Crystal  Symmetry  Functional  ωp,min [eV]
Hf2 Nb2 Ni3  P6/mmm  ML-r2SCAN  2.8
C1 Sc1  I-42d  ML-r2SCAN  2.1
B10 Ir1 La2  Pbam  ML-r2SCAN  2.7
Ca1 In2 Zn2  C2/m  ML-r2SCAN  4.9
As2 Ba1 Pd1  I4/mmm  ML-r2SCAN  1.1
In3 Pt1 Si2 Y3  P3m1  ML-r2SCAN  2.4
ordered Ca2Al0.5Ga0.5C  P63/mmc  ML-r2SCAN  1.0
NbWNi6  Pmm2  ML-r2SCAN  2.4
Hf3 Zn2  P4/mmm  ML-r2SCAN  1.6
Co1 Pt1  Cm  ML-r2SCAN  4.9
Au1 Sb2 Y3  P-3m1  ML-r2SCAN  2.5
Mg3Ru  P42/mnm  ML-r2SCAN  2.6
Au4 Ca1 Ga3 Li9 Sc3  P4mm  ML-r2SCAN  2.6
Ca3 Ti3 Zn8  Immm  ML-r2SCAN  1.6
Hf5 Mg1 N7 Sc6 Zn1  I4/mmm  ML-r2SCAN  1.8
ZnCo2  Cm  ML-r2SCAN  5.8
As1 Ti1  Pmma  ML-r2SCAN+rVV10  2.2
Nb8 Np1 S6  P63/mmc  ML-r2SCAN+rVV10  1.7
Rh1 Si3 V1 W1  Pmma  ML-r2SCAN  1.9
B2 Co2 Y1  P4/mbm  ML-r2SCAN  3.4
Al3 As4 La2  Cmce  ML-r2SCAN  1.3
Ag2 Ga3 Zn8  Cmmm  ML-r2SCAN  6.3
W1 Zn3 Zr2  R-3m  ML-r2SCAN  3.4
Au2 Co2 La2 Y2 Zn1  C2/m  ML-r2SCAN  2.1